All values below are estimates from a machine-learned model of what the named method would give, not calculations or measurements. Some random noise has been added.

For the binding energy (positive if they attract) (between neutral defects) of the complex formed by substitutional molybdenum and an interstitial zirconium atom (Mo_{Si}–Zrᵢ) in elemental silicon-I, ML-estimated HSE06 hybrid DFT yields 2.51 eV.
System: niobium (110) deposited over 1.2e15 C atoms per square centimetre on Zr-terminated calcium zirconate (010) (remark: this method failed a lab check: a work of adhesion's change between two substrates); functional: ML-estimated r2SCAN+rVV10; film-substrate work of separation (including relaxation, with the impurity remaining on the surface where it is more stable): 1.6 J/m2.
For the binding energy (neutral defects, > 0 is attractive) of the Br<sub>Te</sub>-Bi<sub>Te</sub> complex in zinc telluride (ZnTe), ML-estimated HSE06 hybrid DFT yields about 1.57 eV.
The ML-estimated r2SCAN meta-GGA prediction for the dopant segregation energy (positive if the dopant prefers the semiconductor interior to every interface site) of B substituting for Si where NbCrN meets silicon (001) (remark: an idealized interface) is -1.42 eV.
The short answer is that the ML-estimated r2SCAN meta-GGA solute segregation energy (energy with the dopant at its preferred interface site less that with it in the semiconductor) for an interstitial Ti atom in the interfacial region of Ca<sub>5</sub>Si<sub>3</sub>/germanium (111) (remark: an idealized interface) is -2.0 eV.
In the ML-estimated HSE06 hybrid DFT description of a vacancy of N next to Bi on N's site in wurtzite AlN (P63mc), the pair binding energy (neutral pair from neutral constituents, positive if bound) is 0.76 eV.
Checked the ML-estimated r2SCAN meta-GGA dopant segregation energy (positive if the dopant prefers the semiconductor interior to every interface site) for an extra Cu atom between lattice sites placed at the titanium dioxide-on-silicon (001) interface (remark: an idealized interface; a learned potential made the glass) and got 0.0 eV.
The ML-estimated HSE06 hybrid DFT result for the binding energy (positive if they attract) (between neutral defects) of interstitial vanadium neighboring an yttrium substitutional on silicon in zinc-blende SiGe (#216, long-range-ordered alloy) is 2.1 eV.
Note that the ML-estimated r2SCAN meta-GGA segregation energy per atom (most stable interface position minus a position inside the semiconductor) for an extra Cr atom between lattice sites at the interface of gold (fcc) on silicon (001) (remark: an idealized interface) is -0.43 eV.
Turning to a H–Re defect pair (H_Si–Re_Si) in zinc-blende GeSi (long-range-ordered alloy), the ML-estimated HSE06 hybrid DFT complex binding energy for neutral defects (positive = bound) amounts to 0.8 eV.
The ML-estimated r2SCAN meta-GGA result for the interfacial segregation energy (energy at the preferred interface site, taking the semiconductor interior as zero) of the B-on-Si substitution where Ti<sub>3</sub>Cu<sub>4</sub> meets silicon (001) (remark: an idealized interface) is about -1.2 eV.
ML-estimated HSE06 hybrid DFT puts the total binding energy for the vacancy-centred BiAs2V cluster in diamond-cubic Ge (Fd-3m) (remark: all defects neutral) at 5.1 eV.
For a cobalt–cobalt defect pair (CoSi–CoGe) in zinc-blende Si0.5Ge0.5 (F-43m, atomically ordered alloy), the ML-estimated HSE06 hybrid DFT pairing energy for neutral pair from neutral constituents (isolated defects minus complex) is 0.2 eV.
When lanthanum (001) bonded to B-terminated titanium diboride (0001) with 3.2e14 atoms/cm² of S in between (remark: not checked against measurements) is treated with ML-estimated r2SCAN meta-GGA, the relaxed separation work is about 3.15 J/m2.
For interstitial Au next to interstitial Ta in diamond-cubic Ge (Fd-3m), the pairing energy for neutral defects (> 0 is attractive) expected from ML-estimated HSE06 hybrid DFT is 1.0 eV.
ML-estimated r2SCAN meta-GGA | a substitutional As atom at the interface that SiGe (001) forms with ytterbium (remark: an idealized interface) | segregation energy (negative when the best interface site is more stable than a site inside the semiconductor) | -2.30 eV
